Q: What does ML-r2SCAN+rVV10 give for Ba4Pt2Bi5 in P2/m?
A: The formation energy is -0.86 eV per atom.

Q: What does ML-r2SCAN+rVV10 give for P63/mmc V2GaC(0001) on Fm-3m Cu(100), fit 3 (remark: this method failed a lab check)?
A: The interface separation energy is 4.33 J/m².

Task: estimate the ML-r2SCAN with HSE06 band edges result for a film of NbRh on ZnTe(001) (remark: this method failed a lab check).
Answer: n-type SBH 1.36 eV

Task: estimate the ML-r2SCAN with HSE06's shift result for amorphous antimony-phosphorus-selenium-sulfur (20 at.% Sb, 12 at.% P, 55 at.% Se and 13 at.% S) (remark: a learned potential made the glass; this method failed a lab check).
Answer: predicted Tauc-plot optical bandgap 1.58 eV

Task: estimate the ML-r²SCAN result for TaPt4Zn3 in P4/mmm.
Answer: bare plasma frequency ω_pl 5.87 eV

Task: estimate the ML-r2SCAN+rVV10 with HSE06 band edges result for a substitutional Se impurity at the P site (Se_P) in Cu2Sn2Si3P6 in I-42m (remark: further charges may be stable).
Answer: (+1/0) defect level above the top of the valence band 0.64 eV

Q: What does an ML model of the study of adsorption in HSE06+D4 (starting from r2SCAN's structures) give for the (101) surface of Pd3Ag in Pnma?
A: The adsorption energy E_ads of OH calculated using HSE06 with the D4 dispersion correction is 0.52 eV.

Q: What does ML-r2SCAN+rVV10 give for a-Si26.6Al10.9O48.8N13.8 (remark: a learned potential made the glass)?
A: The ρ is 2.64 g/cm^3.

Q: What does ML-r2SCAN+rVV10 give for the (100) surface of NaSmP2S6 in P21/c?
A: The surface energy σ is 0.30 J/m².

Task: estimate the ML-r2SCAN+rVV10 with HSE06 band edges result for Ba3V2O8(0001) with a HfS3(001) overlayer.
Answer: E_v(HfS3) - E_v(Ba3V2O8) -0.82 eV

Task: estimate the ML-r2SCAN with hybrid band edges result for amorphous HfGeO4 on GaN (remark: a learned potential made the glass; this method failed a lab check).
Answer: electron injection barrier 1.60 eV

Task: estimate the ML-r²SCAN result for MgZnO2(112) surface in I-42d.
Answer: surface energy σ 1.62 J/m²

Q: What does ML-r2SCAN with HSE06's shift give for amorphous B97Ta3 oxynitride with 8% N (remark: a learned potential made the glass; this method failed a lab check)?
A: The predicted Tauc-plot optical bandgap is 5.74 eV.

Q: What does ML-r2SCAN+rVV10 give for CuSeO3(10-10) surface in P321?
A: The surface energy σ is 0.40 J/m².

Task: estimate the ML-r²SCAN result for amorphous Al2O3 with a NbIr metal gate (remark: a learned potential made the glass; this method failed a lab check).
Answer: EWF 4.12 eV

Q: What does ML-r²SCAN give for CdTa2O6(110) surface in P2_1/c?
A: The E_vac − E_VBM is 7.19 eV.

Task: estimate the ML-RPBE result for NaGd3P8(0001) surface in R-3m.
Answer: H adsorption energy (RPBE) 0.28 eV

Task: estimate the ML-r2SCAN+rVV10 result for a-Sn-Ga-Li-O (cation ratio Sn:Ga:Li = 62:19:19) (remark: a learned potential made the glass).
Answer: formation energy -1.86 eV per atom

Q: What does ML-r²SCAN give for Zr4WN4(310) surface in I4/m?
A: The work function is 2.69 eV.

Q: What does ML-r²SCAN give for K4Zn7Ge6Sb10 in R3m?
A: The average lattice thermal conductivity κ_L at 300 K without isotope scattering (Boltzmann transport equation, r2SCAN) is 0.96 W/m·K.

Task: estimate the ML-r2SCANh result for C15H10N4 in P-1 (remark: without LO-TO splitting).
Answer: highest phonon wavenumber at q = 0 (without LO–TO splitting) 3252 cm⁻¹

Q: What does ML-r²SCAN give for Sc7Nb8SbO32 in P3m1?
A: The formation energy is -3.17 eV per atom.

Q: What does ML-r2SCAN+rVV10 give for amorphous zirconium-tellurium-selenium (26 at.% Zr, 67 at.% Te and 7 at.% Se) (remark: a learned potential made the glass)?
A: The E-modulus is 26.4 GPa.

Task: estimate the ML-r²SCAN result for Sr4Co6O12Th in I-43m.
Answer: G-modulus 28.1 GPa